Estimates, from a fitted model

# ML-estimated thermal conductivity [W/m·K]; ML-estimated volume per atom [Å³ per atom]; ML-estimated Debye θ [kelvin]; ML-estimated linear expansion coefficient [ppm/K]
ZrZnPt is 11.9 17.3 251 11
Ca<sub>0.9</sub>Eu<sub>0.1</sub>Si<sub>2</sub>Ru is 5.2 18.2 381 11
Hg<sub>8</sub>In<sub>2</sub>Mg<sub>3</sub>Te<sub>14</sub> is 0.58 33 141 7.1
Ta<sub>3.8</sub>Zr<sub>0.2</sub>C<sub>2.68</sub> is 24.4 12.6 467 6.3
ZnP is 3.11 17.5 380 11
Ba<sub>0.2</sub>Sr<sub>0.8</sub>Al<sub>2</sub>S<sub>4</sub> is 1.71 23 318 12
Cs9AsS6 is 0.426 39 123 32
CuBiOBr2 is 0.64 21 172 19
LiPrTi2O6 is 2.03 11.4 549 11
Ti<sub>0.46</sub>Nb<sub>0.54</sub>S<sub>2</sub> is 3.77 19.2 318 14
Lu<sub>3</sub>Al<sub>4.99</sub>B<sub>0.01</sub>O<sub>12</sub> [Ia-3d] is 9.1 10.5 615 7.0
InGe<sub>7</sub> [Fd-3m] is 8.8 23 292 8
Ta2In4Te13 is 0.90 31 148 14
Zr<sub>3</sub>Lu<sub>4</sub>O<sub>12</sub> is 2.22 12.7 472 9
CaNa<sub>4</sub>SO<sub>6</sub> is 1.90 13.1 439 22
Sc0.14In0.86N is 18.0 15.0 400 5.0
Ni<sub>3</sub>Bi<sub>4</sub>La<sub>3</sub> is 2.00 25 202 16
KGeF<sub>3</sub> is 1.30 18.1 222 32
K3AlO3 is 1.71 17.5 353 21
Al<sub>0.6</sub>In<sub>0.4</sub>As is 7.4 25 312 5.1
Tl<sub>3</sub>SbSe<sub>3</sub> [R3m] is 0.318 30 107 23
NaGaS2 [Fm-3m] is 3.04 22 267 19
Cu<sub>3</sub>CdS<sub>4</sub> is 12.0 19.0 268 8
Se<sub>4</sub>C<sub>3</sub> is 2.43 22 152 25
Zr<sub>1.007</sub>Se<sub>1.98</sub>S<sub>0.02</sub> is 5.5 25 218 14
BiAgRb<sub>2</sub>Br<sub>6</sub> is 0.366 35 139 25
Al<sub>5</sub>Ho<sub>3</sub>O<sub>12</sub> is 9.3 10.7 638 7.2
CuCoS<sub>2</sub> is 7.5 16.1 333 9
lanthanum gallium garnet is 4.62 13.3 452 8
Cd<sub>2</sub>YbP<sub>2</sub> [P-3m1] is 3.32 22 262 13
RuBiFe is 6.4 17.2 224 13
Sb<sub>4</sub>O<sub>3</sub> is 1.64 19.7 236 15